Machine-learning estimates, not calculations

Interstitial F next to interstitial H in diamond cubic Si (space group Fd-3m) was studied in ML-estimated HSE06, where its complex binding energy with E_F at the valence band's top equals -0.03 eV.
Within estimated HSE06, a complex of Al at a Si site and a Zn atom occupying a Si site in β-Si3N4 is found to have a binding energy of the pair in charge state +1 of 0.4 eV.
The nearest-neighbour configuration of the Be-on-Si substitution and the Sn-on-C substitution in 4H-SiC was studied in ML-estimated HSE06, where its pair binding energy for a Fermi level at mid-gap equals 1.72 eV.
Interstitial vanadium complexed with S substituting for O in monoclinic HfO2 (space group P2_1/c, monoclinic) was studied in ML-estimated HSE06, where its binding energy (positive if they attract) (S_O(+4) + vanadium_i(+3) → S_O–vanadium_i(+7)) equals -1.95 eV.
Within ML-HSE06, Mg on the Zn sublattice and Ga on the Zn sublattice on neighbouring sites in wurtzite ZnO is found to have an energy lowering upon pairing, Ga_Zn(+1) + Mg_Zn(0) → Ga_Zn–Mg_Zn(+1) of -0.02 eV.
Within ML-estimated HSE06, the N vacancy beside a Cl atom occupying a N site in wurtzite GaN is found to have a binding energy of the neutral pair of 1.27 eV.
Within ML-predicted HSE06, the nearest-neighbour configuration of a vacant Si site and Al on the Si sublattice in α-quartz SiO2 is found to have a binding energy (positive if they attract) (Al_Si(-1) + v_Si(-3) → Al_Si–v_Si(-4)) of -1.33 eV.
Within ML-predicted HSE06, Si in place of one Ti atom paired with Y in place of one Ti atom in anatase TiO2 is found to have a binding energy (positive if they attract) (between neutral defects) of 0.34 eV.
A Co interstitial beside substitutional In on the B sublattice in bulk hexagonal BN was studied in ML-predicted HSE06, where its binding energy for all-neutral constituents equals 2.05 eV.
The Hf_Ga-Sr_Ga pair in zinc-blende GaSb (space group F-43m) was studied in estimated HSE06, where its fixed-charge binding energy (q = 0) equals 0.23 eV.
Within ML-HSE06, interstitial Co beside Ta on the Zr site in monoclinic ZrO2 (space group P21/c) is found to have a complex binding energy for total charge 0 of 0.37 eV.
Cu on Al's site next to Mg on Al's site in θ-Al2O3 was studied in ML-predicted HSE06, where its binding energy of the complex formed via Cu_Al(-1) + Mg_Al(-1) → Cu_Al–Mg_Al(-2) equals -0.33 eV.
Within estimated HSE06, an O atom occupying a N site next to interstitial Cr in wurtzite AlN is found to have a binding energy in the neutral charge state of 1.35 eV.
Gallium at a phosphorus site next to substitutional lutetium on the indium sublattice in zinc-blende InP was studied in surrogate HSE06, where its association energy for Ga_P(+4) + Lu_In(0) → Ga_P–Lu_In(+4) equals 0.17 eV.
Within ML-HSE06, interstitial Be beside Pd in place of one C atom in diamond is found to have a binding energy (positive if they attract) (Pd_C(+1) + Be_i(+1) → Pd_C–Be_i(+2)) of 0.33 eV.
C on O's site next to interstitial H in quartz-type GeO2 was studied in ML-estimated HSE06, where its energy lowering upon pairing, C_O(0) + H_i(+1) → C_O–H_i(+1) equals 0.66 eV.